Calculated results with some random noise added

[approximate HSE06 hybrid DFT] ordered zinc-blende Si₀.₅Ge₀.₅, Gaᵢ diffusion, +1 charge state: barrier to long-range migration in three dimensions = 0.93 eV
[approximate HSE06 hybrid DFT] 4H-silicon carbide (P6₃mc, #186), (Si_C–Oᵢ) defect complex (remark: the host may rearrange around Si_C–O_i(+4); Si_C–O_i(+4) may not be converged): trap level Et − Ev (+2/+4) = 0.15 eV
[approximate HSE06 hybrid DFT] monoclinic HfO2 (P21/c), N on O's site next to interstitial F (remark: N_O–F_i(+2) can rearrange into a lower defect; the host may rearrange around N_O–F_i(+2); N_O–F_i(0) can rearrange into a lower defect; N_O–F_i can rearrange into a lower defect): trap level Et − Ev (0/+2) = 1.85 eV
[approximate HSE06 hybrid DFT] A-lanthanum oxide, (Si_La–V_La) defect complex (remark: the host may rearrange around Si_La–v_La(-4); Si_La–v_La(-4) may not be converged; Si_La–v_La can rearrange into a lower defect): trap level Et − Ev (−4/−2) = 4.87 eV
[approximate HSE06 hybrid DFT] α-quartz silica (P3₂21, #154), (C_Si–Naᵢ) defect complex (remark: the host may rearrange around C_Si–Na_i(-2); some electrons of C_Si–Na_i(-2) may be the host's own; C_Si–Na_i can rearrange into a lower defect; the host may rearrange around Na_i(-1)): binding energy Eb (positive if bound) for (C_Si–Naᵢ)⁻² formed from C_Si⁰ + Naᵢ⁻¹ + e⁻ = 1.96 eV
[approximate HSE06 hybrid DFT] hexagonal gallium nitride, (B_Ga–Mn_Ga) defect complex: binding energy Eb (positive if bound) for (B_Ga–Mn_Ga)⁺¹ formed from B_Ga⁰ + Mn_Ga⁺¹ = 0.15 eV
[approximate HSE06 hybrid DFT] diamond cubic silicon (Fd3̄m, #227), (As_Si–Sb_Si) defect complex: trap level Et − Ev (+1/+2) = 0.6 eV
[approximate r2SCAN meta-GGA] Ga2O3 (C2/m), Pd migration by the interstitial mechanism, β-phase, charge 0: migration barrier along [0 1 0] = 0.21 eV
[approximate HSE06 hybrid DFT] zinc-blende gallium arsenide (F4̄3m, #216), (In_Ga–Sn_Ga) defect complex: binding energy Eb (positive if bound) for (In_Ga–Sn_Ga)⁺¹ formed from In_Ga⁰ + Sn_Ga⁺¹ = -0.06 eV
[approximate HSE06 hybrid DFT] bixbyite indium oxide (Ia3̄, #206), (N_O–V_O) defect complex (remark: the host may rearrange around N_O–v_O(+4)): binding energy Eb (positive if bound) for (N_O–V_O)⁺⁴ formed from N_O⁺² + V_O⁺² = -0.54 eV
[approximate HSE06 hybrid DFT] rhombohedral perovskite lanthanum aluminate, (Sr_La–Hᵢ) defect complex: binding energy Eb (positive if bound) for (Sr_La–Hᵢ)⁻² formed from Sr_La⁻¹ + Hᵢ⁻¹ = -0.42 eV
[approximate HSE06 hybrid DFT] baddeleyite (zirconia), (Sc_Zr–Si_Zr) defect complex (remark: the host may rearrange around Sc_Zr–Si_Zr(+1)): binding energy Eb (positive if bound) for (Sc_Zr–Si_Zr)⁺¹ formed from Sc_Zr⁰ + Si_Zr⁺¹ = 0.01 eV
[approximate HSE06 hybrid DFT] β-Si3N4 (P63/m), O on N's site next to interstitial H (remark: the host may rearrange around O_N–H_i(-4); some electrons of O_N–H_i(-4) may be the host's own; O_N–H_i(-4) may not be converged): trap level Et − Ev (−4/−2) = 5.37 eV
[approximate HSE06 hybrid DFT] zinc-blende aluminum arsenide (F4̄3m, #216), (O_As–V_As) defect complex (remark: the host may rearrange around O_As–v_As(+2); O_As–v_As can rearrange into a lower defect; at or just beyond a band edge in HSE06): trap level Et − Ev (+2/+4) = -0.07 eV
[approximate HSE06 hybrid DFT] wurtzite AlN (P63mc), O on N's site next to a vacancy of N: binding energy Eb (positive if bound) for (O_N–V_N)⁰ formed from O_N⁺¹ + V_N⁻¹ = 1.13 eV
[approximate HSE06 hybrid DFT] ordered Hf₀.₅Zr₀.₅O₂ (Pc, #7), (La_Hf–Sr_Hf) defect complex, long-range-ordered alloy: binding energy Eb (positive if bound) for (La_Hf–Sr_Hf)⁰ formed from La_Hf⁰ + Sr_Hf⁰ = 0.42 eV